These calculated values have been blurred a little, so none is exact

approximate HSE06 gives the nitrogen–vacancy pair moving on the silicon sublattice in silicon carbide [F-43m, No. 216] (3C, charge state -1, unpaired electrons: 2) an E_m (3D) of 6.05 eV.
approximate HSE06 predicts that silicon replacing hafnium neighboring zirconium replacing hafnium in baddeleyite-type hafnium oxide has an E_bind (positive means attraction) for Fermi energy at mid-gap of 0.31 eV.
approximate HSE06 predicts that boron replacing aluminum neighboring scandium replacing aluminum in wurtzite aluminum nitride has an E_bind (positive means attraction) for neutral pair from neutral constituents of 0.32 eV.
approximate HSE06 gives chlorine replacing oxygen neighboring hydrogen in an interstitial position in baddeleyite (zirconia) (remark: at or just beyond a band edge in HSE06) an E(−2/−1) - E_VBM of 5.11 eV.
approximate r2SCAN predicts that migration of the molybdenum interstitial in alumina [R-3c, No. 167] (corundum, charge state +2, unpaired electrons: 2) (remark: 1 of the search's elastic bands or relaxations gave no result, which could hide a lower path) has a migration energy barrier along the [0 0 1] direction of 2.93 eV.